Estimates, from a fitted model

ML-estimated volume per atom [Å³]:
Dy1 Ge2 Ni2 15.9
H4 Mg1 Na2 O10 Se2 10.9
CsGdGeO4 17.6
B₂Co₁.₉₆Mg₀.₀₄H₈C₂P₂O₇ 9.6
Ba2 H8 O8 Sn1 10.8
AgMnCl3 23
Na2H5F7 (P21/c) 10.9
Ba3 C6 Na1 Ru1 21
C12H20Br8N2Co3O2 13.8
V₀.₀₅Ti₀.₉₅ (Im3̄m) 17.5
Hf1 I6 K2 41
Sr2Sn2TeO8 14.4
CrVAgO6 12.9
Be1 K2 O6 Si2 13.6
Mg1 Nd1 Pd1 (P6̄2m) 23
B5 H7 O14 P4 Pr2 11.8